formula  space group  system  method  result
LiGaTe<sub>2</sub>  I-42d, tetragonal  -  ML-r2SCAN+rVV10  mean κ<sub>lat</sub> at 300 K with no phonon–isotope scattering (r2SCAN phonon BTE) 6.0 W/(m K)
BaAl<sub>2</sub>GeO<sub>6</sub>  C2/c, monoclinic  -  ML-DFT (r2SCAN)  mean κ<sub>lat</sub> at 300 K with no phonon–isotope scattering (r2SCAN phonon BTE) 1.97 W/(m K)
CuVO<sub>3</sub>  C2/m, monoclinic  temperature: 300  ML-DFT (r2SCAN)  mean κ<sub>lat</sub> at 300 K with no phonon–isotope scattering (r2SCAN phonon BTE) 3.4 W/(m K)
LiAl2TlHgTe3S2  P-1  -  ML-r2SCAN+rVV10  mean κ<sub>lat</sub> at 300 K with no phonon–isotope scattering (r2SCAN phonon BTE) 0.43 W/(m K)
Ag2Al2S3Se  C2  -  ML-r2SCAN+rVV10  mean κ<sub>lat</sub> at 300 K with no phonon–isotope scattering (r2SCAN phonon BTE) 0.76 W/(m K)
Pa<sub>5</sub>Te<sub>3</sub>H<sub>5</sub>Se<sub>5</sub>S<sub>2</sub>  P2<sub>1</sub>/c, monoclinic  at 300 K  ML-r2SCAN+rVV10  lattice thermal conductivity without isotope scattering 2.77 W/(m K)
FrCo<sub>2</sub>MoS<sub>6</sub>O<sub>24</sub>  P-3, trigonal  at 300 K  ML-r2SCAN+U  lattice thermal conductivity without isotope scattering 1.16 W/(m K)
FeAuF<sub>6</sub>  P-1, triclinic  at 300 K  ML-r2SCAN+U+rVV10  lattice thermal conductivity without isotope scattering 4.2 W/(m K)